Estimates from a network trained on simulations for known or invented materials (not first-principles results).

When Ti6IrSb [Pm-3] is calculated with ML-DFT-r2SCAN, the intraband plasma frequency is 2.38 eV.
We ran an ML model of a dielectric-dependent hybrid with spin–orbit coupling on the β-ScGaO3/β-Al0.75Ga1.25O3 interface, coherently strained to (010)-oriented β-AlGaO3 (remark: this method failed a lab check) and found that its conduction band discontinuity ΔEc (positive if higher in β-Al0.75Ga1.25O3) is -0.36 eV.
When amorphous Al40Y28Nb16Hf16 oxide is calculated with ML-DFT-r2SCAN (remark: a learned potential made the glass), the static relative permittivity is 16.1.
We ran ML-r2SCAN with HSE06 band edges on a Zr2Si contact to 4H-SiC(0001) (remark: this method failed a lab check) and found that its Schottky barrier Φn is 1.18 eV.